# Approximate values from a learned model for real and hypothetical materials (not simulated directly)

We ran ML-r2SCAN+rVV10 on a film of cubic Nb3Pt(111) on tetragonal PbTiO3(100), fit 2 (remark: this method failed a lab check) and found that its interfacial work of separation is 2.90 J/m^2.
When a film of orthorhombic CaNb2O4(010) on tetragonal FeF2(101) is calculated with ML-r2SCAN+rVV10 (remark: this method failed a lab check), the interfacial work of separation is 1.25 J/m^2.
We ran ML-r2SCAN+rVV10 on a film of B35 CoSn(20-21) on cubic NbC(100) (remark: this method failed a lab check) and found that its interfacial work of separation is 2.11 J/m^2.
When a film of tetragonal Nb5Te4(100) on cubic SrMg(100) is calculated with ML-r2SCAN+rVV10 (remark: this method failed a lab check), the interfacial work of separation is 0.88 J/m^2.